crystal; space group; case; method; RPBE adsorption energy of H [eV]
(110) Pt8IrMo4Fe3 surface; Pmm2; -; ML-RPBE; -0.48
V14O41(O2); P-1; (001) surface; ML-RPBE; -1.17